Within ML-r2SCAN+rVV10 with HSE06 band edges, Mo(110) on a CuAlO2(01−12) substrate is found to have an electron barrier of 1.82 eV.
Bi(0001) on a Bi2O3(010) substrate was studied in ML-r2SCAN+rVV10 with HSE06 band edges, where its electron barrier equals 1.39 eV.
Ga(010) on ZnWO4(010) (wolframite structure) was studied in ML-r2SCAN+rVV10 with HSE06 band edges, where its electron barrier equals 0.47 eV.
Ni(001) on an AlF3(11−20) substrate was studied in ML-r2SCAN+rVV10 with HSE06 band edges, where its electron barrier equals 2.18 eV.
Rh(111) on a TeO2(101) substrate was studied in ML-r2SCAN+rVV10 with HSE06 band edges, where its electron barrier equals 1.91 eV.
Pt(001) on a Li3PO4(110) substrate was studied in ML-r2SCAN+rVV10 with HSE06 band edges, where its electron barrier equals 5.22 eV.
CuPd(110) on La-ended La2SiO5(010) (X1 oxyorthosilicate structure) was studied in ML-r2SCAN+rVV10 with HSE06 band edges, where its electron barrier equals 2.89 eV.
CuAu(101) on a β-gallia-structured Ga2O3(010) substrate was studied in ML-r2SCAN+rVV10 with HSE06 band edges, where its electron barrier equals 1.52 eV.
Within ML-r2SCAN+rVV10 with HSE06 band edges, TiN(001) on an YPO4(100) substrate is found to have an electron barrier of 2.50 eV.
Within ML-r2SCAN+rVV10 with HSE06 band edges, Pt(111) on a PbO(001) substrate is found to have an electron barrier of 0.94 eV.
Within ML-r2SCAN+rVV10 with HSE06 band edges, Bi(0001) on MgF2(100) (rutile structure) is found to have an electron barrier of 2.29 eV.
Within ML-r2SCAN+rVV10 with HSE06 band edges, Co(0001) on a Ca-terminated CaTiO3(010) substrate is found to have an electron barrier of 0.88 eV.
Within ML-r2SCAN+rVV10 with HSE06 band edges, Cu(001) on a Sr-terminated SrHfO3(010) substrate is found to have an electron barrier of 2.42 eV.
Within ML-r2SCAN+rVV10 with HSE06 band edges, Co(0001) on a LiTaO3(10−10) substrate is found to have an electron barrier of 1.44 eV.
Fe(110) on a KCl(001) substrate was studied in ML-r2SCAN+rVV10 with HSE06 band edges, where its electron barrier equals 2.33 eV.
Cu(111) on KBr(110) (rock salt structure) was studied in ML-r2SCAN+rVV10 with HSE06 band edges, where its electron barrier equals 2.30 eV.
Zr(0001) on K-ended KMgF3(001) (cubic perovskite structure) was studied in ML-r2SCAN+rVV10 with HSE06 band edges, where its electron barrier equals 2.83 eV.
Within ML-r2SCAN+rVV10 with HSE06 band edges, Cu(111) on a Bi2O3(010) substrate is found to have an electron barrier of 1.25 eV.
Within ML-r2SCAN+rVV10 with HSE06 band edges, Au(111) on a KMgF3(110) substrate is found to have an electron barrier of 4.29 eV.
Within ML-r2SCAN+rVV10 with HSE06 band edges, Ni(111) on a SnO(001) substrate is found to have an electron barrier of -0.21 eV.
Mo(110) on NaTaO3(001) (orthorhombic perovskite structure) was studied in ML-r2SCAN+rVV10 with HSE06 band edges, where its electron barrier equals 0.14 eV.
Within ML-r2SCAN+rVV10 with HSE06 band edges, Ru(0001) on Ta2O5(100) (B-type pentoxide structure) is found to have an electron barrier of 1.21 eV.
Within ML-r2SCAN+rVV10 with HSE06 band edges, Ir(111) on Al2SiO5(101) (andalusite structure) is found to have an electron barrier of 3.40 eV.
Ti(0001) on a TiO2-terminated BaTiO3(001) substrate was studied in ML-r2SCAN+rVV10 with HSE06 band edges, where its electron barrier equals -0.11 eV.